- amorphous Al43La43Si14 oxide: ML-DFT-r2SCAN (remark: a learned potential made the glass) formation energy -3.38 eV/atom
- La₀.₃₉Si₀.₃₇Ti₀.₂₄O₀.₉₂₁N₀.₅₈₉ glass: ML-DFT-r2SCAN (remark: a learned potential made the glass) formation energy -2.53 eV/atom
- Si₇Sb₁₅S₇₈ glass: ML-r²SCAN+D3 (remark: a learned potential made the glass) formation energy -0.14 eV/atom
- 46.1SiO₂·21.2In₂O₃·32.7MgO glass: ML-DFT-r2SCAN (remark: a learned potential made the glass) formation energy -2.62 eV/atom